Properties predicted by machine learning for real and hypothetical materials.

| compound | space group | functional | result |
|---|---|---|---|
| CaAu2In2 | C2/m | ML-DFT (r2SCAN) | plasma frequency 5.3 eV |
| In2RhLa5 | Pbam | ML-r2SCAN, from the Fermi surface | ⟨ω_p⟩ 2.0 eV |
| Cu2RuCa3 | P63/mcm | ML-DFT (r2SCAN) | plasma frequency 3.0 eV |
| RuCa5Si2 | Pbam | ML-DFT (r2SCAN) | plasma frequency 1.8 eV |
| Ti3Ta5C4 | P21 | ML-DFT (r2SCAN) | plasma frequency 2.7 eV |
| Co14Sr13O | C2/m | ML-DFT (r2SCAN) | plasma frequency 1.5 eV |
| Ti4Al6GaTb2 | R-3m | ML-DFT (r2SCAN) | plasma frequency 2.2 eV |
| Ni2Nb3TeSe4 | Cm | ML-r2SCAN, from the Fermi surface | ⟨ω_p⟩ 1.5 eV |
| Pd16Ag3In21Hf8 | P-3m1 | ML-DFT (r2SCAN) | plasma frequency 3.1 eV |
| Cu25Si5Sn3Ge2 | R3m | ML-DFT (r2SCAN) | plasma frequency 4.8 eV |
| Pt24Pd7FeMg7 | P21 | ML-DFT (r2SCAN) | plasma frequency 3.0 eV |
| Y4CuRh3La2 | P-4m2 | ML-DFT (r2SCAN) | plasma frequency 3.2 eV |
| Ga3Mg | C2/m | ML-DFT (r2SCAN) | plasma frequency 8.5 eV |
| Rh4Sr3Sb4 | Immm | ML-DFT (r2SCAN) | plasma frequency 3.0 eV |
| F2Mo3As3 | P-6m2 | ML-DFT (r2SCAN) | plasma frequency 2.2 eV |
| Ga2Mg3La | C2/m | ML-DFT (r2SCAN) | plasma frequency 3.0 eV |
| Ca4NbAu3 | P4/mmm | ML-DFT (r2SCAN) | plasma frequency 4.0 eV |
| Zn6Al6Sc8La8Sr | Amm2 | ML-DFT (r2SCAN) | plasma frequency 1.6 eV |
| Re3Cu2Si4 | P41212 | ML-DFT (r2SCAN) | plasma frequency 1.9 eV |
| W9Co4Fe2Zr4Hf2 | P3m1 | ML-DFT (r2SCAN) | plasma frequency 2.1 eV |
| Ca3Sr | C2/m | ML-DFT (r2SCAN) | plasma frequency 3.2 eV |
| Ag3PtY2 | Pmm2 | ML-DFT (r2SCAN) | plasma frequency 4.7 eV |
| ZnIrZrSc | F-43m | ML-DFT (r2SCAN) | plasma frequency 3.0 eV |
| YbGe6 | P4/nbm | ML-DFT (r2SCAN) | plasma frequency 3.3 eV |